Values estimated by a neural network (not first-principles results).

Mg₂NiSn (No. 216), (100) surface plane / ML-DFT (r2SCAN) / DFT-r2SCAN H₂O adsorption energy: -0.7 eV
Gd₂CrSbMo₁₀S₄O₁₆ (No. 19) / ML-hybrid DFT (HSE06) / ion-clamped dielectric constant: 7.6
monolayer BiOCl on Re(10-10) / ML-r2SCAN+rVV10 with HSE06 band edges (remark: this method failed a lab check) / Schottky barrier to the conduction band: -0.3 eV
Pb2BrCl3 (C2/c) / ML-r2SCAN+rVV10 / hole effective mass mp*: 1.8 mₑ
junction between KTaO₃ and Ba₀.₅Ca₀.₅Sn₀.₇₅Ti₀.₂₅O₃ (substrate: SrSnO₃(001)) / an ML model of a dielectric-dependent hybrid+SOC (remark: this method failed a lab check) / barrier height for electrons going from the first layer to the second layer: 0.8 eV
InSb (indium(III) antimonide) (No. 216), carbon dopant on an antimony site (C_Sb) / ML-hybrid DFT (HSE06) (remark: further charges may be stable) / ε(-1/0) − Ev: 0.0 eV
V3ZnSr4 (P4/mmm) / ML-DFT (r2SCAN) / free-carrier plasma frequency: 2.1 eV
Co₆FeSn₂ (No. 189) / ML-DFT (r2SCAN) / free-carrier plasma frequency: 4.1 eV
LiAgZrF₆ (No. 149) / ML-hybrid DFT (HSE06) / predicted E_gap: 5.5 eV
junction between β-AlIn₀.₅Ga₀.₅O₃ and β-Al₁.₅Ga₀.₅O₃ (substrate: β-Sc₂O₃(001)) / an ML model of a dielectric-dependent hybrid+SOC (remark: this method failed a lab check) / barrier height for holes going from the first layer to the second layer: 0.3 eV
junction between AgNbO₃ and CaTiO₃ (substrate: PbTiO₃(001)) / an ML model of a dielectric-dependent hybrid+SOC (remark: this method failed a lab check) / barrier height for electrons going from the first layer to the second layer: 0.8 eV
In0.0625Al0.9375As0.9375P0.0625/GaAs0.8125P0.1875 on GaAs0.9375Sb0.0625(001) / ML-HSE06+SOC (remark: this method failed a lab check) / barrier height for electrons going from the first layer to the second layer: -0.1 eV
amorphous As8Si24Te68 / ML-hybrid DFT (HSE06) (remark: a learned potential made the glass) / predicted band gap (tail states excluded): 1.6 eV
P2₁2₁2₁ BaSiO₃(001) deposited on Fm3̄m TiC(100) / ML-r2SCAN+rVV10 (remark: this method failed a lab check) / work of separation: 0.8 J m-2
BaV₄O₉ (No. 145) / ML-DFT (r2SCAN) / effective mass of electrons: 17 mₑ
C2/c LaNbO₄(221̄)/P4̄m2 InGaAs₂(100) [zincblende (110)] junction / ML-r2SCAN+rVV10 with HSE06 band edges / barrier height for holes going from the film to the substrate: -3.4 eV